# ML estimates for possibly hypothetical materials

We ran ML-r2SCAN on CDy3Pb (space group #65) and found that its colour CIELAB (L*) is 73.

We ran ML-r2SCAN on Al4Cu4Sr (space group #87) and found that its colour CIELAB (L*) is 83.

When AuIn3PdTi (space group #38) is calculated with ML-r2SCAN, the colour CIELAB (L*) is 81.

When AuCa3Y4 (space group #123) is calculated with ML-r2SCAN, the colour CIELAB (L*) is 79.